Machine-learning estimates, not calculations

Calculations on orthorhombic ZrGeTe₄(010) covered by orthorhombic Sr₂Nb₂O₇(010) with estimated r2SCAN+rVV10 yield an interfacial work of separation of 0.2 J/m². Calculations on L12 ScRh₃(100) covered by tetragonal WB(001) with estimated r2SCAN+rVV10 yield an interfacial work of separation of 5 J/m². Calculations on spinel ZnAl₂S₄(110) covered by orthorhombic Sr₂SnS₄(010) with estimated r2SCAN+rVV10 yield an interfacial work of separation of 0.8 J/m². With estimated r2SCAN+rVV10, we obtain for C49 ZrSi₂(010) covered by hexagonal LiPd(101̄0) an interfacial work of separation of 3.7 J/m². With estimated r2SCAN+rVV10, we obtain for monoclinic Ga₂O₃(100) covered by hexagonal YCuO₂(112̄2) an interfacial work of separation of 1.1 J/m². With estimated r2SCAN+rVV10, we obtain for orthorhombic Sr₂Nb₂O₇(010) covered by tetragonal AlInAs₂(100) [zincblende (110)] an interfacial work of separation of 1.2 J/m². With estimated r2SCAN+rVV10, we obtain for zinc-blende AlSb(100) covered by cubic Co₂MnGa(100) (remark: this method failed a lab check: work of separation) an interfacial work of separation of 2.8 J/m². With estimated r2SCAN+rVV10, we obtain for cubic Ir(100) covered by tetragonal WSi₂(001) an interfacial work of separation of 5.5 J/m². With estimated r2SCAN+rVV10, we obtain for Fm-3m HfN(100) on I4/mmm Ca4Sb2O(001) (remark: this method failed a lab check: work of separation) an interfacial work of separation of 0.8 J/m². With estimated r2SCAN+rVV10, we obtain for NaTl-type LiGa(100) covered by tetragonal MoSi₂(001) an interfacial work of separation of 2.2 J/m². Calculations on tetragonal CuAl₂(211) covered by hexagonal SrAg₅(0001) with estimated r2SCAN+rVV10 yield an interfacial work of separation of 2.1 J/m². Calculations on tetragonal GeO₂(101) covered by tetragonal BAsO₄(100) with estimated r2SCAN+rVV10 yield an interfacial work of separation of 0.4 J/m².